Estimates for ideal, clean interfaces

We ran estimated r²SCAN+rVV10 on Pm-3m HfRu(110) on C2/m Nb6C5(021) and found that its separation work is 3.95 J m-2. When Zr2Si(101) (I4/mcm) on top of SrS(100) (Fm-3m) is calculated with estimated r²SCAN+rVV10 (remark: this method failed a lab check: work of separation), the separation work is 1.25 J m-2.